ML estimates for known or invented materials (not first-principles results):

## interface of Al$_{0.0625}$Ga$_{0.9375}$As$_{0.5625}$Sb$_{0.4375}$ with In$_{0.6875}$Al$_{0.125}$Ga$_{0.1875}$As on a (001) In$_{0.4375}$Ga$_{0.5625}$As substrate
ML-HSE06+SOC results
remark: this method failed a lab check
electron barrier from the first layer into the second: -0.5 eV

## interface of Al$_{0.0625}$Ga$_{0.9375}$As$_{0.4375}$P$_{0.5625}$ with In$_{0.4375}$Al$_{0.4375}$Ga$_{0.125}$As$_{0.0625}$P$_{0.9375}$ on a (001) GaAs substrate
ML-HSE06+SOC results
remark: this method failed a lab check
electron barrier from the first layer into the second: -0.1 eV